Compound & Symmetry & Theory & Bulk over shear modulus \\
\hline
rhombohedral Cu$_2$Pd$_4$ZnSn & R-3m & ML-DFT-r2SCAN & 5.0 \\
Mn$_{2}$NiCa$_{2}$ & Immm, orthorhombic & ML-DFT-r2SCAN & 1.8 \\
Ti$_{4}$CRu$_{2}$ & I4/mmm, tetragonal & ML-DFT-r2SCAN & 2.0 \\
W$_{8}$YTa$_{2}$ & C2/m, monoclinic & ML-DFT-r2SCAN & 2.4 \\
Nb2Te3 & P21/m & ML-DFT-r2SCAN & 1.6 \\
C$_{18}$H$_{54}$B$_{2}$Sn$_{2}$Si$_{4}$ & P$\bar{1}$, triclinic & ML-r2SCAN+rVV10 & 1.9 \\
Rh$_{2}$PdMo$_{2}$AlTa$_{12}$ & F$\bar{4}$3m, cubic & ML-DFT-r2SCAN & 2.3 \\
CaBa$_{8}$B$_{6}$N$_{12}$ & Pm$\bar{3}$m, cubic & ML-DFT-r2SCAN & 2.3 \\